A fitted model's guesses for materials that may not exist (not first-principles results):

We ran ML-r²SCAN and r²SCAN+rVV10 on orthorhombic Mg$_2$SiS$_2$O$_6$F$_8$ in P2$_1$2$_1$2 and found that its electronic dielectric constant is 2.03.

When cubic K$_3$LaO$_3$ in Pm-3m is calculated with ML-r²SCANh, the electronic dielectric constant is 2.94.

When monoclinic V$_2$OBr$_3$ in P2$_1$/m is calculated with ML-HSE06 hybrid DFT, the electronic dielectric constant is 4.21.

We ran ML-r2SCAN meta-GGA on monoclinic La$_2$ScAlO$_6$ in P2$_1$/c and found that its electronic dielectric constant is 4.55.

We ran ML-HSE06 hybrid DFT on tetragonal Ag$_2$TiSiO$_5$ in P4/nmm and found that its electronic dielectric constant is 3.90.

We ran ML-r2SCAN meta-GGA on cubic Sr$_3$Ca$_6$Te$_4$PbSe$_5$O in Pm-3m and found that its high-frequency dielectric constant ε$_∞$ (r2SCAN) is 6.43.

We ran ML-r2SCAN meta-GGA on BePt4S5 in P-4m2 and found that its high-frequency dielectric constant ε$_∞$ (r2SCAN) is 10.8.

We ran ML-r2SCAN meta-GGA on triclinic La$_5$Y$_{11}$O$_{24}$ in P1 and found that its high-frequency dielectric constant ε$_∞$ (r2SCAN) is 3.85.

When monoclinic Rb$_2$Tl$_{10}$AsP$_3$S$_{16}$ in Pm is calculated with ML-r2SCAN meta-GGA, the high-frequency dielectric constant ε$_∞$ (r2SCAN) is 5.99.

When orthorhombic SrLi$_2$SiSe$_4$ in I222 is calculated with ML-HSE06 hybrid DFT, the electronic dielectric constant is 4.94.

When Al4GeTe4 in I-4 is calculated with ML-HSEsol, the electronic dielectric constant is 8.2.

We ran ML-r2SCAN meta-GGA on Al2Si4O11 in C2 and found that its electronic dielectric constant is 2.35.